Fe2UO6 [P-31m] by ML-r2SCAN+U → valence band DOS mass 4.9 m_0
monoclinic zinc succinate (ZnH₄C₄O₄) [C2/c] by ML-r2SCAN meta-GGA → valence band DOS mass 11.7 m_0
trigonal CaY₆Si₂S₁₄ [P3] by ML-r2SCAN+rVV10 → valence band DOS mass 4.4 m_0
monoclinic Ca₂Sb₂O₅ [P2₁/c] by ML-r2SCAN meta-GGA → valence band DOS mass 1.68 m_0
monoclinic TcO₃Br [P2₁/c] by ML-r2SCAN+rVV10 → valence band DOS mass 11.5 m_0
tetragonal NH₄Na₅Zn₄Sn₅S₁₇ [I4̄m2] by ML-r2SCAN+rVV10 → valence band DOS mass 3.64 m_0
ScInGeBr6 [P-1] by ML-r2SCAN+rVV10 → valence band DOS mass 2.17 m_0
Ba2Sb2O5 [P21/c] by ML-r2SCAN meta-GGA → valence band DOS mass 2.17 m_0
triclinic C₁₄H₁₅Pb₃O₄S [P1̄] by ML-r2SCAN+rVV10 → valence band DOS mass 5.3 m_0
triclinic C₁₀H₁₂N₄O₅S₂Mg [P1̄] by ML-r2SCAN+rVV10 → valence band DOS mass 9.2 m_0
ScVPd2Sn2 [P-1] by ML-r2SCAN meta-GGA → valence band DOS mass 2.80 m_0
hexagonal Sr₉Y₂Mg₂Ge₄O₆ [P6₃mc] by ML-r2SCAN meta-GGA → valence band DOS mass 1.70 m_0
monoclinic KCaPS₄ [P2₁/m] by ML-r2SCAN+rVV10 → valence band DOS mass 2.62 m_0
triclinic C₂₄H₂₂ClNO₃ [P1] by ML-r2SCAN+rVV10 → valence band DOS mass 10.1 m_0
triclinic C₉H₁₄Sr₄O [P1̄] by ML-r2SCAN+rVV10 → valence band DOS mass 5.0 m_0
Bi2SnO5 [C2/c] by ML-r2SCAN meta-GGA → valence band DOS mass 4.2 m_0